Values estimated by a neural network for possibly hypothetical materials (not calculations).

1. Sr6MnTm(AlO3)6 [P-1], at 300 K: ML-r2SCAN+U coherence contribution to lattice thermal conductivity in percent 22
2. OsW2Te4 [No. 65], absolute temperature 300 K: ML-r2SCAN+rVV10 coherence contribution to lattice thermal conductivity in percent 0
3. CrCaPO6 [P42nm], at 300 K: ML-r2SCAN+U coherence contribution to lattice thermal conductivity in percent 19
4. NiTi2O2(PO4)2 [No. 14], absolute temperature 300 K: ML-r2SCAN+U coherence contribution to lattice thermal conductivity in percent 9
5. CsNa2BS3 [No. 62], absolute temperature 300 K: ML-DFT (r2SCAN) coherence contribution to lattice thermal conductivity in percent 31
6. GaTeF [No. 58], absolute temperature 300 K: ML-r2SCAN+rVV10 coherence contribution to lattice thermal conductivity in percent 3
7. P2InTe3 [No. 9], absolute temperature 300 K: ML-r2SCAN+rVV10 coherence contribution to lattice thermal conductivity in percent 11
8. Li3NbTe2Se2 [No. 35], absolute temperature 300 K: ML-r2SCAN+rVV10 coherence contribution to lattice thermal conductivity in percent 4
9. Sc2GeO4 [Pnma], at 300 K: ML-r2SCAN+rVV10 coherence contribution to lattice thermal conductivity in percent 12
10. Na2ZnF4 [No. 62], absolute temperature 300 K: ML-DFT (r2SCAN) coherence contribution to lattice thermal conductivity in percent 20
11. NaNbS2 [No. 156], absolute temperature 300 K: ML-DFT (r2SCAN) coherence contribution to lattice thermal conductivity in percent 1
12. BiIrTe [No. 198], absolute temperature 300 K: ML-DFT (r2SCAN) coherence contribution to lattice thermal conductivity in percent 1
13. NiSn3P4 [No. 121], absolute temperature 300 K: ML-DFT (r2SCAN) coherence contribution to lattice thermal conductivity in percent 1
14. Y2CuO5 [No. 62], absolute temperature 300 K: ML-r2SCAN+U coherence contribution to lattice thermal conductivity in percent 6
15. MgZn3O4 [No. 31], absolute temperature 300 K: ML-DFT (r2SCAN) coherence contribution to lattice thermal conductivity in percent 1
16. Pb2ZrTiO6 (PZT 50/50) [No. 99], absolute temperature 300 K: ML-r2SCAN+rVV10 coherence contribution to lattice thermal conductivity in percent 28
17. Sc7W12MoO48 [No. 1], absolute temperature 300 K: ML-DFT (r2SCAN) coherence contribution to lattice thermal conductivity in percent 28
18. Ge2SiSe4 [No. 14], absolute temperature 300 K: ML-r2SCAN+rVV10 coherence contribution to lattice thermal conductivity in percent 18
19. AgTlTe2 [No. 2], absolute temperature 300 K: ML-r2SCAN+rVV10 coherence contribution to lattice thermal conductivity in percent 34
20. CsGdGeSe3 [No. 63], absolute temperature 300 K: ML-r2SCAN+rVV10 coherence contribution to lattice thermal conductivity in percent 7
21. YMoN3 [No. 63], absolute temperature 300 K: ML-DFT (r2SCAN) coherence contribution to lattice thermal conductivity in percent 2
22. Ba2MgAsN [No. 11], absolute temperature 300 K: ML-r2SCAN+rVV10 coherence contribution to lattice thermal conductivity in percent 6
23. Ba6AsP3 [No. 146], absolute temperature 300 K: ML-r2SCAN+rVV10 coherence contribution to lattice thermal conductivity in percent 12
24. MgSmCuO3Br [P4/nmm], at 300 K: ML-DFT (r2SCAN) coherence contribution to lattice thermal conductivity in percent 6
25. Ba2(OH)2IBr [No. 156], absolute temperature 300 K: ML-DFT (r2SCAN) coherence contribution to lattice thermal conductivity in percent 9
26. CdKTe2 [P-6m2], at 300 K: ML-r2SCAN+rVV10 coherence contribution to lattice thermal conductivity in percent 16
27. SrLa2P2N6 [No. 2], absolute temperature 300 K: ML-DFT (r2SCAN) coherence contribution to lattice thermal conductivity in percent 7
28. Na2PbUS4 [No. 10], absolute temperature 300 K: ML-DFT (r2SCAN) coherence contribution to lattice thermal conductivity in percent 11
29. Ba6Y2GaAsS12 [No. 11], absolute temperature 300 K: ML-r2SCAN+rVV10 coherence contribution to lattice thermal conductivity in percent 25
30. Ba6Li3Mo3N11 [Cc], at 300 K: ML-DFT (r2SCAN) coherence contribution to lattice thermal conductivity in percent 25
31. V3Cu4W2O14 [No. 5], absolute temperature 300 K: ML-r2SCAN+rVV10 coherence contribution to lattice thermal conductivity in percent 23
32. FrK3Rh4O8 [No. 2], absolute temperature 300 K: ML-DFT (r2SCAN) coherence contribution to lattice thermal conductivity in percent 9